Properties predicted by machine learning for possibly hypothetical materials (not first-principles results)

We ran ML-DFT (r2SCAN) on largely disordered Ca3Ti on an Al2O3 substrate (remark: a learned potential made the glass) and found that its W_sep (unrelaxed) is 3.6 J/m^2.
When Ir3Ag on an Al2O3 substrate is calculated with ML-DFT (r2SCAN) (remark: a learned potential made the glass), the W_sep (unrelaxed) is 1.0 J/m^2.
We ran ML-DFT (r2SCAN) on crystalline TaZrN2 on a HfO2 substrate, with 7 O/nm² at the interface (remark: a learned potential made the glass) and found that its W_sep (unrelaxed) is 4.5 J/m^2.
When largely disordered NiTa on amorphous HfO2 is calculated with ML-DFT (r2SCAN) (remark: a learned potential made the glass), the W_sep (unrelaxed) is 3.5 J/m^2.
We ran ML-DFT (r2SCAN) on AuV on an Al2O3 substrate (remark: a learned potential made the glass) and found that its W_sep (unrelaxed) is 1.1 J/m^2.
When Ta3Ca on a ZrO2 substrate is calculated with ML-DFT (r2SCAN) (remark: a learned potential made the glass), the W_sep (unrelaxed) is 3.0 J/m^2.
When CuV on a SiO2 substrate is calculated with ML-DFT (r2SCAN) (remark: a learned potential made the glass), the W_sep (unrelaxed) is 0.7 J/m^2.
We ran ML-DFT (r2SCAN) on crystalline Cd on amorphous HfO2 (remark: a learned potential made the glass) and found that its W_sep (unrelaxed) is 0.4 J/m^2.
When crystalline W3MoN4 on a HfO2 substrate is calculated with ML-DFT (r2SCAN) (remark: a learned potential made the glass), the W_sep (unrelaxed) is 1.7 J/m^2.
We ran ML-DFT (r2SCAN) on crystalline Mo3ScC4 on amorphous HfO2 with 2 O/nm² between them (remark: a learned potential made the glass) and found that its W_sep (unrelaxed) is 3.3 J/m^2.
When V3Pd on a ZrO2 substrate, with 4.5 O/nm² at the interface is calculated with ML-DFT (r2SCAN) (remark: a learned potential made the glass), the W_sep (unrelaxed) is 3.3 J/m^2.
We ran ML-DFT (r2SCAN) on IrRe on a HfSiO4 substrate (remark: a learned potential made the glass) and found that its W_sep (unrelaxed) is 1.2 J/m^2.
When crystalline Mo3NbN4 on amorphous Al2O3 with 7 O/nm² between them is calculated with ML-DFT (r2SCAN) (remark: a learned potential made the glass), the W_sep (unrelaxed) is 3.0 J/m^2.
We ran ML-DFT (r2SCAN) on Re3Ru on amorphous SiO2 (remark: a learned potential made the glass) and found that its W_sep (unrelaxed) is 1.1 J/m^2.
When crystalline Ta3Be on a ZrO2 substrate is calculated with ML-DFT (r2SCAN) (remark: a learned potential made the glass), the W_sep (unrelaxed) is 3.9 J/m^2.
We ran ML-DFT (r2SCAN) on crystalline W3ReN4 on amorphous HfO2 (remark: a learned potential made the glass) and found that its W_sep (unrelaxed) is 1.6 J/m^2.